These calculated values have been blurred a little, so none is exact

monoclinic ZrO2 (P21/c), vacancy of O next to a vacancy of O by approximate HSE06 hybrid DFT → association energy (V_O^{0} + V_O^{0} ⇌ (V_O-V_O)^{0}, positive means attraction) -0.19 eV
aluminum nitride (AlN), defect pair of B substituting for Al and interstitial H (B_Al–H_i) by approximate HSE06 hybrid DFT → association energy (B_Al^{0} + H_i^{+1} ⇌ (B_Al-H_i)^{+1}, positive means attraction) 1.82 eV